Estimated by a model fitted to DFT

compound, symmetry, system, theory, remark, result
HfZrO4, Pc, "Lu_Hf-V_Hf complex, an ordered alloy", ML-predicted HSE06, -, neutral binding energy 0.81 eV
tetragonal SrTiO3, -, nearest-neighbour configuration of a single Ge atom replacing Sr and an extra F atom between lattice sites, estimated HSE06, -, binding energy (positive if they attract) (Ge_Sr(-2) + F_i(-1) → Ge_Sr–F_i(-3)) 0.26 eV
wurtzite GaN, P63mc, interstitial Be next to interstitial Fe, ML-predicted HSE06, -, association energy for Be_i(+2) + Fe_i(0) + 2 e⁻ → Be_i–Fe_i(0) 0.6 eV
monoclinic ZrO2, -, S_O-Y_Zr complex, ML-HSE06, -, energy gain upon S_O(+4) + Y_Zr(-1) → S_O–Y_Zr(+3) 1.07 eV
rutile TiO2, -, 1NN complex of Ge substituting for Ti with La at a site normally held by Ti, ML-HSE06, -, binding energy (positive if they attract) (Ge_Ti(0) + La_Ti(-1) → Ge_Ti–La_Ti(-1)) 0.05 eV
BeO, P63mc, "migration of interstitial Fe, wurtzite, charge +3", estimated HSE06, -, kinetic barrier to long-range diffusion 1.79 eV
orthorhombic Si2N2O, -, Al at a Si site paired with Cl in place of one O atom, surrogate HSE06, shallow levels aren't counted, transition level above valence band (+1/0) 0.15 eV
bixbyite Y2O3, -, Ag_Y-In_Y complex, estimated HSE06, -, neutral-state association energy 0.35 eV
wurtzite ZnO, -, -2 state of mobile interstitial S, ML-predicted r2SCAN, -, energy barrier for diffusion (excluding formation) 1.07 eV
Al2O3, R-3c, "C migration by the interstitial mechanism, corundum, charge 0", ML-estimated r2SCAN, -, energy barrier for diffusion (excluding formation) 2.48 eV
alpha-quartz SiO2, P3221, substitutional potassium on the silicon sublattice paired with phosphorus at an oxygen site, ML-HSE06, -, neutral binding energy 6.96 eV
cuprite Cu2O, -, Ge on Cu's site next to interstitial H, surrogate HSE06, -, fixed-charge binding energy (q = +1) 0.19 eV